Surrogate-model predictions (not first-principles results).

ML-r2SCAN+U predicts that NiGe₄S₂O₁₂ (space group C2) has a rate of change of the band gap with pressure of 39 meV/GPa.